Estimates for ideal, clean interfaces

{"compound": "cubic ZrRu(100) covered by D8m W5Si3(100)", "method": "ML-estimated r2SCAN+rVV10", "work per unit area to separate the interface into two free surfaces [J m⁻²]": 3.68}
{"compound": "CuZn(110) in contact with IrO2(110)", "method": "ML-estimated r2SCAN+rVV10", "remark": "this method has passed no lab check, and failed one on pairs that react", "reversible work per unit area to separate the interface into two free surfaces [J m⁻²]": 2.47}
{"compound": "I41/amd MoB(001) on Immm K2PtS2(001)", "method": "ML-estimated r2SCAN+rVV10", "remark": "this method failed a lab check: work of separation", "work per unit area to separate the interface into two free surfaces [J m⁻²]": 0.5}
{"compound": "Fd-3m CoCr2O4(110) on Pnma LaYO3(001)", "method": "ML-estimated r2SCAN+rVV10", "work per unit area to separate the interface into two free surfaces [J m⁻²]": 2.58}
{"compound": "P63/mmc Hf(10-11) on I4/mmm Pa(101)", "method": "ML-estimated r2SCAN+rVV10", "work per unit area to separate the interface into two free surfaces [J m⁻²]": 3.59}
{"compound": "cubic RbI(100) covered by hexagonal Nb2GaC(0001)", "method": "ML-estimated r2SCAN+rVV10", "remark": "this method failed a lab check: work of separation", "work per unit area to separate the interface into two free surfaces [J m⁻²]": 0.64}
{"compound": "rhombohedral CuAlO2(01-12) covered by cubic LaPd3(110)", "method": "ML-estimated r2SCAN+rVV10", "remark": "this method failed a lab check: work of separation", "work per unit area to separate the interface into two free surfaces [J m⁻²]": 1.67}
{"compound": "tetragonal NbPd3(112) covered by orthorhombic LaRh(111)", "method": "ML-estimated r2SCAN+rVV10", "work per unit area to separate the interface into two free surfaces [J m⁻²]": 2.92}
{"compound": "rhombohedral CuRhO2(10-14) covered by cubic Ca(111)", "method": "ML-estimated r2SCAN+rVV10", "remark": "this method failed a lab check: work of separation", "work per unit area to separate the interface into two free surfaces [J m⁻²]": 4.53}
{"compound": "I4mm BaSrTi2O6(100) [perovskite (110)] on I41/amd Mg2NF(101)", "method": "ML-estimated r2SCAN+rVV10", "work per unit area to separate the interface into two free surfaces [J m⁻²]": 1.21}
{"compound": "triclinic Nb2Se9(001) covered by antifluorite K2Te(110)", "method": "ML-estimated r2SCAN+rVV10", "work per unit area to separate the interface into two free surfaces [J m⁻²]": 0.36}
{"compound": "orthorhombic Pd3Te2(110) covered by full-Heusler Co2FeAl(111)", "method": "ML-estimated r2SCAN+rVV10", "work per unit area to separate the interface into two free surfaces [J m⁻²]": 3.03}